{"compound": "Fr₂Sr₁₀ReSn₂H₁₃O₈", "space_group": "P1̄", "method": "ML-r2SCAN+rVV10", "ΔE_f [eV atom⁻¹]": -1.50}
{"compound": "Zr₂CrCu₂Pt₃", "space_group": "P4̄m2", "method": "ML-DFT-r2SCAN", "bulk resistivity at room temperature [μΩ-cm]": 34.8}
{"compound": "I4/mmm Mn2Au(110) on P4mm PbTiO3(100)", "method": "ML-r2SCAN+rVV10", "remark": "this method failed a lab check", "ideal work of separation [J m-2]": 1.53}
{"compound": "amorphous Mo95Lu5 oxide", "method": "ML-r2SCAN with HSE06's shift", "remark": "a learned potential made the glass; this method failed a lab check", "estimated optical gap E_opt from Tauc extrapolation [eV]": 3.93}